Machine-learning estimates, not calculations

Calculations on a calcium atom occupying a gallium site paired with a Si_As substitution in zinc-blende GaAs (F-43m) with surrogate HSE06 (remark: shallow levels aren't counted) yield a (0/-1) level measured from the valence band maximum of 0.19 eV.
With ML-predicted HSE06, we obtain for As on the Al site paired with a Li atom occupying an Al site in alpha-Al2O3 (remark: shallow levels aren't counted) a thermodynamic -2/-4 level above the valence band of 6.81 eV.
Calculations on a complex of C on the As site and Ni on the B site in c-BAs with surrogate HSE06 (remark: shallow levels aren't counted) yield a ε(0/-1) referenced to the valence band edge of 0.77 eV.
Calculations on the nearest-neighbour pair of the Cu_Si substitutional defect and a vacant O site in quartz (SiO2) (P3221) with estimated HSE06 (remark: shallow levels aren't counted) yield a ε(-2/-3) referenced to the valence band edge of 6.34 eV.
With ML-HSE06, we obtain for the Cu_i-F_i complex in wurtzite GaN (P63mc) (remark: shallow levels aren't counted) a +2/+1 ionization level above the VBM of 0.11 eV.
With ML-estimated HSE06, we obtain for the Ba_Ga substitutional defect directly beside interstitial H in zinc-blende GaP (F-43m) (remark: shallow levels aren't counted) a ε(+1/0) − E_V of 0.13 eV.
With ML-HSE06, we obtain for a single O interstitial as a nearest neighbour of Cu on the Hf sublattice in polar orthorhombic HfO2 (remark: shallow levels aren't counted) a (-2/-4) level measured from the valence band maximum of 2.72 eV.
Calculations on a complex of phosphorus in place of one silicon atom and interstitial sodium in diamond cubic Si (Fd-3m) with surrogate HSE06 (remark: shallow levels aren't counted) yield a ε(+2/0) − E_V of 0.84 eV.
Calculations on S at a site normally held by O directly beside the V_In defect in bixbyite In2O3 with ML-estimated HSE06 (remark: shallow levels aren't counted) yield a thermodynamic charge transition level (+3/+2) from the valence band of 1.68 eV.
With ML-estimated HSE06, we obtain for Mg on Zn's site next to interstitial Ni in wurtzite ZnO (remark: shallow levels aren't counted) a thermodynamic charge transition level (+1/0) from the valence band of 2.26 eV.
With ML-predicted HSE06, we obtain for Fe on Ga's site next to interstitial Sb in zinc-blende GaSb (remark: shallow levels aren't counted) a 0/-1 thermodynamic level (from VBM) of 0.65 eV.
With ML-estimated HSE06, we obtain for the B_Si-Pd_C pair in 4H-SiC (remark: shallow levels aren't counted) a location of ε(+2/+1) above the valence band edge of 0.25 eV.
Calculations on a single Mn interstitial and substitutional N on the O site on neighbouring sites in monoclinic Ga2O3 with surrogate HSE06 (remark: shallow levels aren't counted) yield a ε(+4/+2) above the valence band maximum of 0.75 eV.
Calculations on an extra, interstitial Co atom next to interstitial H in HfZrO4 (Pc) (an ordered alloy) with surrogate HSE06 (remark: shallow levels aren't counted) yield a transition level above valence band (+2/0) of 3.74 eV.
Calculations on a complex of a magnesium atom occupying an yttrium site and silicon replacing an yttrium atom in cubic Y2O3 with ML-estimated HSE06 (remark: shallow levels aren't counted) yield a 0/-2 charge-state transition energy above the VBM of 4.91 eV.
With ML-estimated HSE06, we obtain for one Si atom in place of a host Sn atom with C substituting for O as its nearest neighbour in α-SnO (remark: shallow levels aren't counted) a +6/+4 thermodynamic level (from VBM) of 0.09 eV.
With ML-hybrid DFT (HSE06), we obtain for Ti on Al's site next to interstitial vanadium (V, which isn't a vacancy) in wurtzite AlN (P63mc) (remark: shallow levels aren't counted) a trap level Et − Ev (0/+1) of 3.88 eV.
With ML-predicted HSE06, we obtain for the Li_La-P_O complex in hexagonal La2O3 (remark: shallow levels aren't counted) a transition level above valence band (-1/-2) of 3.2 eV.